# Neural-network predictions for real and hypothetical materials (not calculations)

- BaGeF6 (barium fluorogermanate) (R-3m): ML-r²SCAN+U+rVV10 E_f -3.40 eV atom⁻¹
- Rb18MgSi4C4 (C2): ML-r²SCAN E_f -0.01 eV atom⁻¹
- CeB12 (cerium dodecaboride) (Fm-3m): ML-r²SCAN E_f -0.28 eV atom⁻¹
- Pb3Nb4O13 (R3m): ML-r²SCAN E_f -2.46 eV atom⁻¹
- MgMn2PdO6 (P21/c): ML-r²SCAN+U E_f -1.79 eV atom⁻¹
- InCuO2 (P21/c): ML-r²SCAN+U+rVV10 E_f -1.34 eV atom⁻¹
- Sr2ZrGe12Se31 (C2/m): ML-r²SCAN+rVV10 E_f -0.49 eV atom⁻¹
- LaRhZnGe2 (I-4m2): ML-r²SCAN E_f -0.72 eV atom⁻¹